Machine-learning estimates, not calculations

- monoclinic HfO2, complex of substitutional lutetium on the hafnium site and substitutional nitrogen on the oxygen site: surrogate HSE06 hybrid DFT binding energy (positive if they attract) (between neutral defects) 1.63 eV